These calculated values have been blurred a little, so none is exact.

As for the O_C-Cᵢ complex in diamond (C), the binding energy Eb for neutral defects (energy cost of separating the pair) with approximate DFT-HSE06 comes out at 9.78 eV.
Based on approximate DFT-HSE06, the binding energy Eb for neutral defects (energy cost of separating the pair) for the La_Hf-N_O complex in polar orthorhombic HfO₂ (Pca2₁) is estimated at 1.9 eV.
Checked the approximate DFT-HSE06 binding energy Eb for neutral defects (energy cost of separating the pair) for the C_O-Ge_Ga complex in monoclinic Ga₂O₃ and got 1.6 eV.
The table lists the approximate DFT-HSE06 binding energy Eb for neutral defects (energy cost of separating the pair) for the F_O-Hf_Al complex in rhombohedral perovskite LaAlO₃ as -0.4 eV.
Based on approximate DFT-HSE06, the binding energy Eb for neutral defects (energy cost of separating the pair) for the B_Ga-V_Ga complex in GaAs (remark: B_Ga–v_Ga can rearrange into a lower defect; v_Ga can rearrange into a lower defect) is estimated at about -0.17 eV.
For the binding energy Eb for neutral defects (energy cost of separating the pair) of the Li_Zn-Na_Zn complex in ZnO (remark: a level of Li_Zn(0) may be missing; Li_Zn probably holds its hole too weakly here; a level of Na_Zn may be missing), approximate DFT-HSE06 yields 0.40 eV.
Result for the S_N-Sc_Al complex in AlN, approximate DFT-HSE06 level, binding energy Eb for neutral defects (energy cost of separating the pair): 0.38 eV.
For reference, the approximate DFT-HSE06 binding energy Eb for neutral defects (energy cost of separating the pair) for the N_P-Zn_In complex in InP is -0.07 eV.
